# Approximate values from a learned model for real and hypothetical materials (not simulated directly)

| formula | method | remark | work of separation [J/m²] |
|---|---|---|---|
| I4/mmm Pt2Si(100) on P42/mnm GeO2(110) | ML-r²SCAN+rVV10 | this method failed a lab check | 1.1 |
| cubic neodymium monoselenide (100)/tetragonal MnGa(001) stack | ML-r²SCAN+rVV10 | this method failed a lab check | 1.8 |
| P-6m2 WN(10-10) on Fd-3m Si(111), fit 2 | ML-r²SCAN+rVV10 | this method failed a lab check | 2.0 |
| P6/mmm NbB2(0001) on P4/nmm Bi2OS2(001) | ML-r²SCAN+rVV10 | this method failed a lab check | 3.1 |
| Pnnm PtGe2(101) on P-3m1 Hf2N2S(01-11) | ML-r²SCAN+rVV10 | this method failed a lab check | 1.2 |
| cubic Ni3Ge(111)/cubic carbon(100) stack | ML-r²SCAN+rVV10 | this method failed a lab check | 4.3 |
| cubic MgAu(100)/cubic gallium arsenide (110) stack | ML-r²SCAN+rVV10 | this method failed a lab check | 1.3 |
| P63/mmc Ti2GaN(10-10) on P63/mmc MoTe2(0001) | ML-r²SCAN+rVV10 | this method failed a lab check | 0.5 |
| P-4m2 InGaSb2(100) [zincblende (110)] on Cmc21 Zn2PN3(100) | ML-r²SCAN+rVV10 | this method failed a lab check | 0.6 |
| cubic yttrium nitride (100)/orthorhombic silver sulfate (011) stack, fit 2 | ML-r²SCAN+rVV10 | this method failed a lab check | 1.2 |
| Pm-3n V3Sn(111) on Fd-3m LiZn(100) | ML-r²SCAN+rVV10 | this method failed a lab check | 2.8 |
| cubic antiperovskite Sr3BiN(110)/B35 CoSn(10-10) stack | ML-r²SCAN+rVV10 | this method failed a lab check | 1.4 |